Output of a DFT surrogate for possibly hypothetical materials (not calculations)

We ran ML-r²SCAN+rVV10 with HSE06 band edges on P4/nmm LaOF(100) on I-42d CuInSe2(103) and found that its VBO (film relative to the substrate) is -2.5 eV.